Estimates for ideal, clean interfaces

ML-predicted r2SCAN+rVV10 gives In(101)/Si2N2O(110) (sinoite structure) (remark: this method failed its lab check) a work of separation of 1.11 J/m².

ML-predicted r2SCAN+rVV10 predicts that cubic RuAl(100) grown on orthorhombic Cu3Ge(001) has a work of separation of 4.02 J/m².

ML-predicted r2SCAN+rVV10 gives hexagonal Zr(10-10) grown on monoclinic Ta2Se3(10-1) a work of separation of 2.1 J/m².

ML-predicted r2SCAN+rVV10 predicts that anti-ThCr2Si2-type Gd2BiO2(101) grown on cubic GaAs(110) (remark: this method failed a lab check: work of separation) has a work of separation of 0.7 J/m².

ML-predicted r2SCAN+rVV10 predicts that orthorhombic perovskite NaMgF3(101) grown on cubic Cu3NbS4(100) has a work of separation of 0.71 J/m².

ML-predicted r2SCAN+rVV10 gives Fm-3m PaAs(100) on Fd-3m ZnGa2O4(100) (remark: this method failed a lab check: work of separation) a work of separation of 3.32 J/m².

ML-predicted r2SCAN+rVV10 predicts that Pnma NiGe(001) on P6/mmm NbAu2(11-20) has a work of separation of 2.98 J/m².

ML-predicted r2SCAN+rVV10 gives Pm-3m SrZrO3(100) on Pnma BaCu2Se2(100) a work of separation of 1.33 J/m².

ML-predicted r2SCAN+rVV10 predicts that tetragonal Pt3Ge(112) grown on rhombohedral ZnSnO3(11-20) (remark: this method failed a lab check: work of separation) has a work of separation of 1.89 J/m².

ML-predicted r2SCAN+rVV10 predicts that cubic LaMg2(100) grown on monoclinic CoGe(110) has a work of separation of 2.87 J/m².

ML-predicted r2SCAN+rVV10 gives tetragonal ZrSiSe(001) grown on cubic Laves phase MgCu2(100) a work of separation of 1.2 J/m².

ML-predicted r2SCAN+rVV10 predicts that hexagonal WC(10-10) grown on defect chalcopyrite ZnIn2Se4(100) (remark: this method failed a lab check: work of separation) has a work of separation of 0.78 J/m².

ML-predicted r2SCAN+rVV10 predicts that α-Al(100) grown on trigonal BaZnO2(10-10) (remark: this method failed a lab check: work of separation) has a work of separation of 1.68 J/m².

ML-predicted r2SCAN+rVV10 gives Ce(111) on MgF2(101) (rutile structure) (remark: this method failed a lab check: a work of adhesion's change between two substrates) a work of separation of 0.84 J/m².

ML-predicted r2SCAN+rVV10 gives cubic LiZn(100) grown on tetragonal FePt(001) a work of separation of 3.26 J/m².

ML-predicted r2SCAN+rVV10 predicts that orthorhombic Ag2SiO3(011) grown on orthorhombic InS(010) has a work of separation of 1.27 J/m².

ML-predicted r2SCAN+rVV10 gives orthorhombic Zn2SnO4(001) [spinel (100)] grown on monoclinic Ga2O3(100) a work of separation of 2.25 J/m².

ML-predicted r2SCAN+rVV10 gives Tl(0001) on Ni2Si(210) (Co2Si structure) (remark: this method has passed no lab check, and failed one on pairs that react) a work of separation of 1.64 J/m².

ML-predicted r2SCAN+rVV10 gives Pm-3m Po(100) on Cmcm ZrSi(001) a work of separation of 1.3 J/m².

ML-predicted r2SCAN+rVV10 gives tetragonal WB(001) grown on CsCl-type TiTc(100) a work of separation of 6.21 J/m².

ML-predicted r2SCAN+rVV10 gives Pm-3m KNiF3(100) on Fd-3m C(100) a work of separation of 1.72 J/m².

ML-predicted r2SCAN+rVV10 gives orthorhombic ZrGe2(001) grown on hexagonal Zn(0001) a work of separation of 1.48 J/m².

ML-predicted r2SCAN+rVV10 gives cubic Ir(100) grown on B2 NdZn(100) a work of separation of 4.72 J/m².

ML-predicted r2SCAN+rVV10 gives perovskite Ti3AlN(110) grown on cubic CaS(100) (remark: this method failed a lab check: work of separation) a work of separation of 1.8 J/m².